According to ML-r²SCAN, MgRh₂Bi₂ in P1 has a predicted VBM–CBM gap of 0.00 eV.

According to ML-r2SCAN with hybrid band edges, a-Al₂Ta₂O₇ deposited on SiGe (remark: a learned potential made the glass; this method failed a lab check) has a barrier height for electrons going from SiGe to Al₂Ta₂O₇ of 1.40 eV.